To the reader: each result here is what a machine-learned model estimates the named functional would give, not a calculation or measurement. Some random noise has been added.

With ML-r²SCAN, the relaxed work of separation (impurity left on the energetically preferred surface) for Ta(110) on TiAl-terminated Ti3AlN(001) with 0.56 ML of Cr where the two meet (remark: not checked against measurements) is 3.88 J/m^2.
The ML-r2SCAN+rVV10 data give the relaxed separation work for Ni(111) on Ti-terminated Ti3AlC2(0001) with N at a dose of 6.2e14 cm^-2 where the two meet (remark: this method has passed no lab check, and failed one on pairs that react) as about 3.6 J/m^2.
Next is a film of Rh(111) on LiNbO3(11-20) with 2.4 atoms of B per square nanometre at the interface (remark: this method failed a lab check: a work of adhesion's change between two substrates), where ML-r2SCAN+rVV10 puts the relaxed separation work at 1.3 J/m^2.
Our ML-r²SCAN estimate of the relaxed separation work for Cd(0001) deposited over Mg at 2/3 monolayer coverage on V-terminated SrVO3(001) (remark: not checked against measurements) is about 1.17 J/m^2.
The ML-r2SCAN+rVV10 result for the relaxed adhesion energy (work per area to split the interface, minimized over which surface keeps the impurity) of the TiN(001)-on-Nb2O5(111) interface carrying an amount of S equivalent to 0.23 ML (remark: this method failed a lab check: a work of adhesion's change between two substrates) is about 0.4 J/m^2.
In the case of a film of Tl(0001) on Mo2C(110) with F at 3/4 monolayer coverage at the interface (remark: this method has passed no lab check, and failed one on pairs that react), the work of separation from ML-r2SCAN+rVV10 is about 1.1 J/m^2.
